Estimates, from a fitted model

ML-estimated band gap [electron-volts]
CsBa2SnSe4Cl: 2.45
Mg0.0601Zn0.9419Te0.97Sb0.028: 2.22
Ca2ErO6Ru: 1.39
Br2KO8V: 2.74
Co3O8Ti2: 1.96
CdGa1.88In0.12S4 (Fd-3m): 3.05
Sr3Ta2ZnO9 (P-3m1): 4.45
Ge2OSb2Te4: 0.67
SrTbFeClO4: 1.82
BaTiSe0.09S2.91: 0.31
Cu5Sn2S6.5Se0.5: 1.05
Cs2AgBiBr5.2I0.8: 2.23
Ag3O0.05S0.95Br: 1.06
Rb3InGaHg3Sb5: 0.48
CuAl0.7Ga0.3Te2 (I-42d): 1.68
MgAl1.96Ga0.04S4: 4.18
phosphorus(V) sulfide: 3.08
CeCl6Cs2K: 3.57
Nb0.02S2Mo0.98: 1.84
NiCl1.8F0.2: 3.45
Al6Cs2LiPS13: 3.67
KGa0.4In0.6Se2: 2.54
CuK6O10Te2: 2.46
CsCu0.98Ag0.02ZrS3: 1.40